Formula; Space group; Functional; Remark; Result
intermetallic BaMgAu2Al2; P-3m1, trigonal; ML-r²SCAN; -; unscreened free-carrier plasma energy ħω_p 5.0 eV
amorphous Nb54Co41Si5; -; ML-r²SCAN; a learned potential made the glass; average number of nearest neighbors per atom 13